Neural-network predictions for known or invented materials.

* Mg2ZnSe2Te (P-1), Se on Te's site: ML-DD-RSH-CAM (remark: further charges may be stable) transition level ε(+1/0) measured from the VBM 0.13 eV
* Ba<sub>3</sub>In<sub>2</sub>As<sub>4</sub> (C2/c), In self-interstitial: ML-r²SCAN+rVV10 with HSE06 band edges (remark: further charges may be stable) transition level ε(+1/0) measured from the VBM 1.17 eV
* MgSiO<sub>3</sub> (R-3), Ni substitutional on Mg: ML-DFT-HSE06 (remark: further charges may be stable) transition level ε(+1/0) measured from the VBM 1.15 eV
* CaGeO<sub>3</sub> (P-1), Ti substitutional on Ge: ML-DFT-HSE06 (remark: further charges may be stable) transition level ε(+1/0) measured from the VBM 0.92 eV
* Nb2Cu3Ag3Se4S4 (R-3), Nb on Cu's site: ML-DFT-HSE06 (remark: further charges may be stable) transition level ε(+1/0) measured from the VBM 0.85 eV
* SrMg2N2 (P-3m1), N vacancy: ML-r²SCAN with HSE06 band edges (remark: further charges may be stable) transition level ε(+1/0) measured from the VBM 2.93 eV
* MgNb<sub>2</sub>O<sub>6</sub> (C2/m), antisite Mg on the Nb sublattice: ML-DFT-HSE06 (remark: further charges may be stable) transition level ε(+1/0) measured from the VBM 1.31 eV
* MgZrIrIn (F-43m), Sn substitutional on In: ML-DFT-HSE06 (remark: further charges may be stable) transition level ε(+1/0) measured from the VBM 1.11 eV